Crystal	Space group	Method	Remark	Result
amorphous Fe68Cu19Si13	-	ML-r2SCAN	a learned potential made the glass	gravimetric density 7.4 g cm⁻³
CdCoIO6	P312, #149	ML-optB86b-vdW	-	estimated Eg 1.0 eV
Ru9Al8Ge10	P4/m, #83	ML-PBEsol	-	shear elastic modulus 97 GPa
non-crystalline Mo0.76Y0.13Ti0.11	-	ML-r2SCAN	a learned potential made the glass	gravimetric density 8.3 g cm⁻³